compound & symmetry & method & maximum piezoelectric coupling k² for the thickness mode [%] \\
\hline
Sc$_2$BaF$_8$ & P$\bar{6}$ & ML-r2SCAN+U and HSE06 & 1.81 \\